Note: every value here is a machine-learned estimate of the named method's result; none was calculated or measured. Some random noise has been added.

As for interstitial Na at the junction of Ni2Ga3 (relaxed from COD 7221118) and Si(110) (remark: an idealized interface), the energy of segregation (dopant at the optimal interface site minus dopant in the semiconductor) with surrogate r2SCAN comes out at about -1.4 eV.
Question: For Au occupying one Si site with the Pt interstitial as its nearest neighbour in SiGe (F-43m), what is the binding energy (energy released when two neutral defects form a neutral pair) in surrogate HSE06? Answer: about 1.33 eV.
If surrogate HSE06 is used for the C_i defect and Mo at a site normally held by Ge in adjacent positions in the germanium lattice, the resulting defect binding energy (pair and separate parts all uncharged, positive means bound) is about 2.6 eV.
Q: What is the surrogate HSE06 complex binding energy (sum of the two neutral formation energies minus that of the neutral pair) for one W atom in an interstitial position adjacent to one Br atom in place of a host S atom in bulk 2H-WS2? A: -0.43 eV.
[surrogate r2SCAN] The segregation energy (negative when the best interface site is more stable than a site inside the semiconductor) for an extra Sc atom between lattice sites at the interface of WGe2 on Si(110) (remark: an idealized interface) is -2.7 eV.
The predicted interfacial dopant segregation energy for an extra Ta atom between lattice sites at the buried interface of HfN-covered SiGe(110) (remark: an idealized interface), using surrogate r2SCAN, is about -2.27 eV.
With the surrogate HSE06 functional, the binding energy (drop in energy from two distant neutral defects to one neutral pair) for a complex of Nb at an interstitial site and the S_i defect at nearest-neighbour separation in Ge (Fd-3m) works out to 1.3 eV.
Note on the defect in silicon made by adding interstitial Ti to a complex of one vacancy and one Bi on adjoining lattice sites (remark: all defects neutral): binding energy of the added interstitial with surrogate HSE06 is 2.8 eV.
With the surrogate HSE06 functional, the defect-pair binding energy (all species neutral, positive for attraction) for the 1NN complex of a single Sc interstitial with C at a site normally held by O in ZrSiO4 (I41/amd) works out to about 5.4 eV.
In this work, the interfacial dopant segregation energy for an interface between amorphous Al0.6Si0.4O1.7 and Si(001) containing N occupying one Si site (remark: an idealized interface; a learned potential made the glass) at the surrogate r2SCAN level is about -1.6 eV.
In this work, the work of separation (relaxed, with the impurity staying on whichever surface gives the lower energy) for HfO2(111) (baddeleyite structure) coated with Cu(111), with Zr at a dose of 8.2e14 cm^-2 at the boundary (remark: not checked against measurements) at the surrogate r2SCAN level is 2.26 J/m2.
Checked the surrogate HSE06 pairing energy (isolated neutral defects minus neutral pair, positive if bound) for the 1NN complex of substitutional Re on the Be site with substitutional Re on the Be site in BeO (P63mc) and got 2.44 eV.
The entry for the Nb interstitial located at the Si(110)/Sn boundary (remark: an idealized interface) records the surrogate r2SCAN segregation energy as -1.6 eV.
Checked the surrogate HSE06 binding energy (separated minus paired, all defects neutral) for the first-neighbour pair formed by an extra Ti atom between lattice sites and interstitial Pd in SiC (F-43m) and got 2.7 eV.
Density functional theory with surrogate HSE06 puts the binding energy (energy released when two neutral defects form a neutral pair) for Ag on a host lattice site and a substitutional Cd atom on neighbouring sites in Si (Fd-3m) at 1.3 eV.
Going by surrogate r2SCAN, the segregation energy (dopant energy at the best interface site minus that inside the semiconductor) for Bi on the Si sublattice at the plane of contact between RhO2 and Si(110) (remark: an idealized interface) should be -2.0 eV.
For the interface segregation energy for the Bi_Si substitutional defect sitting between the OsO2 (relaxed from COD 9007542) film and the SiGe(001) surface (remark: an idealized interface), the surrogate r2SCAN value is about -1.2 eV.
Surrogate r2SCAN | an overlayer of Pb(001) on C40-type TaSi2(10-11) with C at a coverage of 1.33 ML at the buried interface (remark: not checked against measurements) | work of separation after relaxation | 0.8 J/m²
